These calculated values have been blurred a little, so none is exact

Formula, Space group, System, Theory, Remark, Result
β-Si3N4, -, Al at a site normally held by Si and the Si-on-N substitution side by side, approximate HSE06, Al_Si–Si_N(+4) may not be converged, fixed-charge binding energy (q = +4) 3.35 eV
zinc-blende SiGe, F-43m, "complex of P on the Si sublattice and F at an interstitial site at nearest-neighbour separation, an ordered alloy", approximate HSE06, P_Si(+1) can rearrange into a lower defect; F_i can rearrange into a lower defect, binding energy (positive if they attract) (between neutral defects) 1.21 eV
HfSiO4, I41/amd, B_Si-B_Si complex, approximate HSE06, the host may rearrange around B_Si–B_Si(+1); a lower state of B_Si–B_Si(+1) may be missing, binding energy for B_Si(0) + B_Si(+1) → B_Si–B_Si(+1) 1.9 eV
bulk 2H-MoS2, -, C substituting for S next to substitutional W on the Mo sublattice, approximate HSE06, -, binding energy of the pair in charge state 0 0.3 eV
"crystalline InGaZnO4, with Ga and Zn ordered in rows", -, Si_Ga substitutional defect with Al substituting for Ga as its nearest neighbour, approximate HSE06, -, complex binding energy for total charge +1 0.36 eV
wurtzite AlN, P63mc, Li occupying one Al site as a nearest neighbour of Sc on the Al sublattice, approximate HSE06, -, binding energy (positive if they attract) (Li_Al(-2) + Sc_Al(0) → Li_Al–Sc_Al(-2)) 0.25 eV
monoclinic HfO2, -, first-neighbour pair formed by Al occupying one Hf site and one Ta atom in place of a host Hf atom, approximate HSE06, -, binding energy of the neutral pair 4.23 eV
HfZrO4, Pc, "Si on Hf's site next to interstitial O, an ordered alloy", approximate HSE06, some electrons of Si_Hf–O_i(-4) may be the host's own; Si_Hf–O_i(-4) may not be converged; some electrons of Si_Hf(-2) may be the host's own, binding energy of the -4 complex 0.49 eV
4H-SiC, -, interstitial C next to interstitial H, approximate HSE06, -, complex binding energy for total charge -1 2.25 eV
rock-salt MgO, -, B on Mg's site next to a vacancy of O, approximate HSE06, B_Mg–v_O can rearrange into a lower defect, fixed-charge binding energy for B_Mg(-1) + v_O(0) → B_Mg–v_O(-1) 1.58 eV
anatase TiO2, I41/amd, Al_Ti-F_O pair, approximate HSE06, -, fixed-charge binding energy (q = +1) -0.08 eV
baddeleyite (ZrO2), -, substitutional niobium on the zirconium sublattice paired with scandium in place of one zirconium atom, approximate HSE06, -, binding energy with the Fermi level at mid-gap 0.21 eV
α-quartz SiO2, -, complex of N at an O site and a H_i interstitial, approximate HSE06, -, energy gain upon N_O(-1) + H_i(+1) → N_O–H_i(0) 3.64 eV
rutile SnO2, P42/mnm, substitutional Ta on the Sn site adjacent to one Zn atom in place of a host Sn atom, approximate HSE06, -, binding energy (positive if they attract) (Ta_Sn(+1) + Zn_Sn(-2) → Ta_Sn–Zn_Sn(-1)) 1.33 eV
α-Al2O3, -, complex of substitutional C on the O sublattice and Y at an Al site, approximate HSE06, C_O–Y_Al(+6) may not be converged; the host may rearrange around C_O–Y_Al(+6); C_O(+6) may not be converged, binding energy of the complex formed via C_O(+6) + Y_Al(0) → C_O–Y_Al(+6) 0.9 eV
wurtzite ZnO, -, N substituting for O next to N in place of one O atom, approximate HSE06, the host may rearrange around N_O–N_O(+3); the host may rearrange around N_O(+3), fixed-charge binding energy (q = +3) 3.93 eV
wurtzite GaN, P63mc, first-neighbour pair formed by Mg occupying one Ga site and the P_N substitutional defect, approximate HSE06, Mg_Ga–P_N(+5) may not be converged; Mg_Ga–P_N can rearrange into a lower defect, binding energy of the pair in charge state +5 3.81 eV
hexagonal La2O3, P-3m1, Hf on the La site next to a Si atom occupying a La site, approximate HSE06, the host may rearrange around Hf_La–Si_La(+4), fixed-charge binding energy (q = +4) 0.31 eV
bulk 2H-WS2, -, N at a site normally held by S next to one O atom in place of a host S atom, approximate HSE06, -, binding energy of the complex formed via N_S(-1) + O_S(0) → N_S–O_S(-1) -0.19 eV
"zircon, ZrSiO4", -, 1NN complex of Y substituting for Zr with the H_i defect, approximate HSE06, -, binding energy (Fermi level at the host's own trapped electron's level) -0.04 eV
cubic In2O3, -, single Ge atom replacing In and Ga substituting for In on neighbouring sites, approximate HSE06, -, binding energy with the Fermi level at the conduction band's bottom -0.28 eV
diamond (C), -, single Be atom replacing C adjacent to an extra C atom between lattice sites, approximate HSE06, Be_C–C_i(+2) has rearranged away from the named sites, binding energy of the pair in charge state +2 11 eV
diamond cubic Si, Fd-3m, As_Si-Pt_Si complex, approximate HSE06, -, binding energy of the neutral pair 1.01 eV
litharge-type SnO, -, nearest-neighbor pair of substitutional nitrogen on the oxygen sublattice and indium on the tin site, approximate HSE06, -, binding energy in the neutral charge state 0.27 eV
zinc-blende CdTe, F-43m, In on Cd's site next to Na on Cd's site, approximate HSE06, -, binding energy with the Fermi level at the conduction band's bottom 0.06 eV
zinc-blende GaSb, F-43m, first-neighbour pair formed by the Zn_Ga substitutional defect and a vacancy on the Ga sublattice, approximate HSE06, -, equilibrium binding energy at the conduction band's bottom -1.07 eV
quartz-type GeO2, -, nearest-neighbor pair of substitutional nitrogen on the oxygen sublattice and aluminum at a germanium site, approximate HSE06, -, energy released by the reaction Al_Ge(-1) + N_O(0) → Al_Ge–N_O(-1) -0.22 eV
germanium, -, complex of a single Ga atom replacing Ge and one Ga atom in place of a host Ge atom at nearest-neighbour separation, approximate HSE06, Ga_Ge–Ga_Ge(-1) may not be converged, binding energy (positive if they attract) (Ga_Ge(-1) + Ga_Ge(-1) + h⁺ → Ga_Ge–Ga_Ge(-1)) 0.1 eV
bromellite (BeO), -, B_Be substitutional defect paired with substitutional B on the Be site at nearest-neighbour distance, approximate HSE06, -, binding energy in the neutral charge state 3.36 eV
β-Ga2O3, -, first-neighbour pair formed by one N atom in place of a host O atom and the Sn_Ga substitutional defect, approximate HSE06, -, binding energy (positive if they attract) (between neutral defects) 2.5 eV
bulk 2H-WSe2, -, rhenium atom occupying a tungsten site paired with a V_Se vacancy, approximate HSE06, the donor level of Re_W is probably too deep, "energy lowering upon pairing, Re_W(0) + v_Se(-1) → Re_W–v_Se(-1) 0.98 eV"
Cu2O, Pn-3m, substitutional Zn on the Cu site in the first coordination shell of the V_O defect, approximate HSE06, -, energy gain upon Zn_Cu(-1) + v_O(0) → Zn_Cu–v_O(-1) 0.2 eV